Estimated by a model fitted to DFT

Ir(111) on top of TiSi-terminated Ti5Si3(10−11)
functional: ML-predicted r2SCAN+rVV10
remark: this method has passed no lab check, and failed one on pairs that react
separation work: 5.2 J/m2

NbN(100) (Fm-3m) on a CdAs2O6(10-10) (P-31m) substrate
functional: ML-predicted r2SCAN+rVV10
remark: this method failed a lab check: work of separation
ideal work of separation (W_sep): 3.2 J/m2

R-3m CaCN2(01-12) on P21/c Bi2O3(010)
functional: ML-predicted r2SCAN+rVV10
ideal work of separation (W_sep): 0.5 J/m2

W(110) (Im-3m) on a Ta2C(0001) (P-3m1) substrate
functional: ML-predicted r2SCAN+rVV10
ideal work of separation (W_sep): 6 J/m2

Cc Cu2SiS3(010) on Immm RbO(001)
functional: ML-predicted r2SCAN+rVV10
ideal work of separation (W_sep): 0.3 J/m2

Ni3P(100) (I-4) on a TaN(10-10) (P-6m2) substrate
functional: ML-predicted r2SCAN+rVV10
ideal work of separation (W_sep): 2.1 J/m2

LaSb(100) (Fm-3m) on a TiAl(110) (P4/mmm) substrate
functional: ML-predicted r2SCAN+rVV10
ideal work of separation (W_sep): 1.5 J/m2

P6/mmm TaB2(0001) on R-3m RbDyO2(10-11)
functional: ML-predicted r2SCAN+rVV10
remark: this method failed a lab check: work of separation
ideal work of separation (W_sep): 0.7 J/m2

ErAs(100) (Fm-3m) on a Li3Sb(100) (Fm-3m) substrate
functional: ML-predicted r2SCAN+rVV10
remark: this method failed a lab check: work of separation
ideal work of separation (W_sep): 0.9 J/m2

Y2C(0001) (R-3m) on a CuTe(001) (Pmmn) substrate
functional: ML-predicted r2SCAN+rVV10
ideal work of separation (W_sep): 2.2 J/m2

WB2(0001) (P6_3/mmc) on a ZnS(0001)B (P6_3mc) substrate
functional: ML-predicted r2SCAN+rVV10
remark: this method failed a lab check: work of separation
ideal work of separation (W_sep): 2.7 J/m2

LiB3O5(100) (Pna2_1) on a CdTe(110) (F-43m) substrate
functional: ML-predicted r2SCAN+rVV10
ideal work of separation (W_sep): 0.4 J/m2

Fm-3m Co2MnGe(111) on Fm-3m LaMg3(111)
functional: ML-predicted r2SCAN+rVV10
ideal work of separation (W_sep): 3.3 J/m2

Sr(001) on B-ended ScB2(0001) (aluminium diboride structure)
functional: ML-predicted r2SCAN+rVV10
remark: this method has passed no lab check, and failed one on pairs that react
separation work: 2.9 J/m2

P4/mmm NbIr(100) on F-43m CdS(110)
functional: ML-predicted r2SCAN+rVV10
remark: this method failed a lab check: work of separation
ideal work of separation (W_sep): 2.1 J/m2

Li(110) (Im-3m) on a La2O2Te(101) (I4/mmm) substrate
functional: ML-predicted r2SCAN+rVV10
remark: this method failed a lab check: work of separation
ideal work of separation (W_sep): 0.8 J/m2

ZnSe(100) (F-43m) on a NdSF(001) (P4/nmm) substrate
functional: ML-predicted r2SCAN+rVV10
ideal work of separation (W_sep): 0.9 J/m2

CoGa3(001) (P4_2/mnm) on a Sc3InN(100) (Pm-3m) substrate
functional: ML-predicted r2SCAN+rVV10
ideal work of separation (W_sep): 3 J/m2

Im-3m W(100) on P4/mmm K2PdCl4(001)
functional: ML-predicted r2SCAN+rVV10
remark: this method failed a lab check: work of separation
ideal work of separation (W_sep): 2.1 J/m2

Bi(01-12) (R-3m) on a PdCoO2(01-12) (R-3m) substrate
functional: ML-predicted r2SCAN+rVV10
ideal work of separation (W_sep): 1 J/m2

Nb3Au(100) (Pm-3n) on a ZrSi2(021) (Cmcm) substrate
functional: ML-predicted r2SCAN+rVV10
ideal work of separation (W_sep): 3.5 J/m2

YGe(001) (Cmcm) on an YSi2(10-11) (P6/mmm) substrate
functional: ML-predicted r2SCAN+rVV10
ideal work of separation (W_sep): 2.2 J/m2

PrMg(100) (Pm-3m) on a Co2AlSi2(01-11) (P-3m1) substrate
functional: ML-predicted r2SCAN+rVV10
ideal work of separation (W_sep): 2.9 J/m2

ZnTiO3(10-14) (R-3) on a NdCuS2(001) (P2_1/c) substrate
functional: ML-predicted r2SCAN+rVV10
ideal work of separation (W_sep): 0.9 J/m2